Surrogate-model predictions

formula  symmetry  system  theory  result
monoclinic ZrO2  P21/c, monoclinic  vacancy-assisted diffusion of substitutional Fe on Zr sites, 5- charge state  estimated HSE06  migration barrier 2.28 eV
monoclinic HfO2  -  Fe_{i}–Zr_{Hf} pair  ML-predicted HSE06  complex binding energy (> 0 is attractive) for Zr_{Hf}^× + Fe_{i}′ → (Zr_{Hf}-Fe_{i})′ 0.23 eV
4H-SiC  -  K_{i}–Ti_{C} pair  ML-estimated HSE06  complex binding energy (> 0 is attractive) for EF at midgap 0.45 eV
wurtzite AlN  P63mc, hexagonal  H_{i}–Co_{i} pair  estimated HSE06  complex binding energy (> 0 is attractive) for neutral defects 3.27 eV